1. amorphous Cu62Zr38 oxide: ML-r2SCAN (remark: a learned potential made the glass) static relative permittivity 18.7